Machine-learning estimates, not calculations

We ran ML-estimated HSE06 on Ti on Hf's site next to interstitial Hf in monoclinic HfO2 [P21/c] (remark: shallow levels aren't counted) and found that its +1/0 ionization level above the VBM is 4.56 eV.
When the C_Zr-Mg_Zr pair in monoclinic ZrO2 is calculated with surrogate HSE06 (remark: shallow levels aren't counted), the transition level above valence band (+2/+1) is 0.49 eV.
When the Na_Ge-Si_Ge complex in hexagonal GeO2 is calculated with ML-estimated HSE06 (remark: shallow levels aren't counted), the transition level for +2/+1 relative to the VBM is 0.55 eV.
We ran estimated HSE06 on Ge at a site normally held by Al in the first coordination shell of Sc substituting for Al in α-Al2O3 [R-3c] (remark: shallow levels aren't counted) and found that its (-1/-3) level measured from the valence band maximum is 7.48 eV.
We ran ML-HSE06 on a single Li atom replacing Ga immediately neighbouring the O-on-Ga substitution in β-Ga2O3 (remark: shallow levels aren't counted) and found that its -2/-3 charge-state transition energy above the VBM is 3.7 eV.
When O on N's site next to P on N's site in h-BN is calculated with ML-predicted HSE06 (remark: shallow levels aren't counted), the transition level above valence band (+1/-1) is 4.25 eV.
When Mn on Al's site next to interstitial O in wurtzite AlN is calculated with ML-HSE06 (remark: shallow levels aren't counted), the 0/-1 level, VBM-referenced is 2.61 eV.
We ran estimated HSE06 on a complex of an empty O lattice site and Ca at a site normally held by Si at nearest-neighbour separation in α-quartz SiO2 (remark: shallow levels aren't counted) and found that its +1/0 ionization level above the VBM is 2.09 eV.
When a nearest-neighbor pair of a N vacancy and a F_N substitution in wurtzite GaN is calculated with ML-HSE06 (remark: shallow levels aren't counted), the +3/+1 thermodynamic level (from VBM) is 1.97 eV.
We ran surrogate HSE06 on Ti substituting for Hf as a nearest neighbour of Fe on the Hf sublattice in HfSiO4 [I41/amd] (remark: shallow levels aren't counted) and found that its ε(+1/0) above the valence band maximum is 0.69 eV.